Machine-learning estimates, not calculations

compound; system; functional; remark; (0/-1) thermodynamic transition level above the valence band edge [eV]
Si; Ag_Si-Na_Si; surrogate HSE06 hybrid DFT; shallow levels aren't counted; 0.67